Estimated by a model fitted to DFT

ML-estimated r²SCAN+rVV10 predicts that body-centered cubic Mo(100) with an orthorhombic NiSi(011) overlayer has a W_sep of 4.5 J m-2. ML-estimated r²SCAN+rVV10 gives Pm-3m Ni3Si(111) on F-43m InP(111)B (remark: this method failed a lab check: work of separation) a W_sep of 2.3 J m-2. ML-estimated r²SCAN+rVV10 gives double perovskite Ca3WO6(010) with a cubic LaPt2(110) overlayer (remark: this method failed a lab check: work of separation) a W_sep of 2.2 J m-2. ML-estimated r²SCAN+rVV10 gives NaCl-type NaI(100) with a cubic ZrRu(110) overlayer (remark: this method failed a lab check: work of separation) a W_sep of 0.8 J m-2. ML-estimated r²SCAN+rVV10 gives NaCl-type InTe(110) with a Fe2P-type Pd2Si(11-21) overlayer a W_sep of 1.3 J m-2. ML-estimated r²SCAN+rVV10 predicts that C2/c Cu6Sn5(110) on Cmcm VB(010) has a W_sep of 3.6 J m-2. ML-estimated r²SCAN+rVV10 predicts that NaCl-type KI(110) with a cubic Ca(110) overlayer (remark: this method failed a lab check: work of separation) has a W_sep of 0.3 J m-2. ML-estimated r²SCAN+rVV10 predicts that tetragonal YB4(001) with a cubic La(100) overlayer has a W_sep of 5.1 J m-2. ML-estimated r²SCAN+rVV10 predicts that orthorhombic AuSn4(001) with a trigonal Ti3O(0001) overlayer has a W_sep of 2.8 J m-2. ML-estimated r²SCAN+rVV10 gives tetragonal BaSrTi2O6(110) [perovskite (100)] with an orthorhombic perovskite SrNbO3(101) overlayer (remark: this method failed a lab check: work of separation) a W_sep of 3.3 J m-2. ML-estimated r²SCAN+rVV10 predicts that orthorhombic Si2CN4(100) with an orthorhombic CrSBr(001) overlayer has a W_sep of 0.2 J m-2. ML-estimated r²SCAN+rVV10 predicts that monoclinic TaS3(10-2) with an orthorhombic Hf3AlN(021) overlayer has a W_sep of 2.7 J m-2. ML-estimated r²SCAN+rVV10 gives rhombohedral Zr3O(10-11) with a body-centered cubic Ta(110) overlayer a W_sep of 3.5 J m-2. ML-estimated r²SCAN+rVV10 gives cubic SrSe(100) with a trigonal HfS2(0001) overlayer a W_sep of 0.3 J m-2. ML-estimated r²SCAN+rVV10 gives α-SrTa2O6(001) with a B1 KF(100) overlayer a W_sep of 0.8 J m-2. ML-estimated r²SCAN+rVV10 predicts that I4/mmm WSi2(110) on R-3m Ca2AsI(0001) (remark: this method failed a lab check: work of separation) has a W_sep of 0.6 J m-2.